formula  functional  remark  ρ [g/cm^3]
amorphous W0.6Si0.4O1.438N0.774  ML-r2SCAN+rVV10  a learned potential made the glass  6.05
Ni75B19P6 glass (at.%)  ML-r2SCAN  a learned potential made the glass  8.20
amorphous Ge58Sb15Te27 (at.%)  ML-r2SCAN+rVV10  a learned potential made the glass  5.54
amorphous Si52Al42Y6 oxide  ML-r2SCAN+rVV10  a learned potential made the glass  2.72
amorphous (HfO2)0.63(MgO)0.37  ML-r2SCAN+rVV10  a learned potential made the glass  7.78
amorphous (P2O5)0.562(ZrO2)0.438  ML-r2SCAN+rVV10  a learned potential made the glass  3.18
amorphous (SiO2)0.648(Al2O3)0.136(CaO)0.125(GeO2)0.091  ML-r2SCAN+rVV10  a learned potential made the glass  2.62
amorphous Al47Sn39In14 oxide  ML-r2SCAN+rVV10  a learned potential made the glass  5.31
amorphous (Ta2O5)0.69(Bi2O3)0.31  ML-r2SCAN+rVV10  a learned potential made the glass  8.07
amorphous Ge12Te42Se46 (at.%)  ML-r2SCAN+rVV10  a learned potential made the glass  4.95
amorphous Zn59W22Ge10Si9 oxide  ML-r2SCAN+rVV10  a learned potential made the glass  5.50
amorphous Ta57Ga35Al8 oxide  ML-r2SCAN+rVV10  a learned potential made the glass  6.55
amorphous Sc35Ge15Te25Se25 (at.%)  ML-r2SCAN+rVV10  a learned potential made the glass  4.73
amorphous (HfO2)0.63(TiO2)0.15(ZrO2)0.13(SiO2)0.09  ML-r2SCAN+rVV10  a learned potential made the glass  7.56
amorphous Ca17Si83 (at.%)  ML-r2SCAN  a learned potential made the glass  3.09
amorphous Ti80Te20 oxide  ML-r2SCAN+rVV10  a learned potential made the glass  4.29
amorphous ZnO–In2O3–SnO2 (80.2 mol% ZnO, 9.9 mol% In2O3, 9.9 mol% SnO2)  ML-r2SCAN+rVV10  a learned potential made the glass  6.03
amorphous Hf0.66Si0.34O1.66N0.226  ML-r2SCAN+rVV10  a learned potential made the glass  7.18
amorphous (HfO2)0.605(ZrO2)0.314(Y2O3)0.081  ML-r2SCAN+rVV10  a learned potential made the glass  7.72
amorphous S48Ca24Mg21In7 oxide  ML-r2SCAN+rVV10  a learned potential made the glass  3.27
Fe83Ta7B10 glass (at.%)  ML-r2SCAN  a learned potential made the glass  8.53
amorphous (Y2O3)0.443(B2O3)0.197(ZrO2)0.361  ML-r2SCAN+rVV10  a learned potential made the glass  4.78
amorphous (SnO2)0.854(Ga2O3)0.081(ZrO2)0.065  ML-r2SCAN+rVV10  a learned potential made the glass  6.36
amorphous Hf75Sr18Y7 oxide  ML-r2SCAN+rVV10  a learned potential made the glass  8.19
W51Fe12Nb2B35 glass (at.%)  ML-r2SCAN  a learned potential made the glass  14.76
amorphous SnO2–In2O3–Ga2O3 (81 mol% SnO2, 12.5 mol% In2O3, 6.5 mol% Ga2O3)  ML-r2SCAN+rVV10  a learned potential made the glass  6.55
amorphous Ti47Nb27La26 oxide  ML-r2SCAN+rVV10  a learned potential made the glass  4.88
amorphous Zr37Ta21B42 (at.%)  ML-r2SCAN  a learned potential made the glass  8.52
Co73Ir23C4 glass (at.%)  ML-r2SCAN  a learned potential made the glass  11.97
amorphous Si70Nb16Ge14 oxide  ML-r2SCAN+rVV10  a learned potential made the glass  2.72
amorphous B77Si19Hf4 oxide  ML-r2SCAN+rVV10  a learned potential made the glass  2.22
amorphous Si79Al18Y3 oxide  ML-r2SCAN+rVV10  a learned potential made the glass  2.38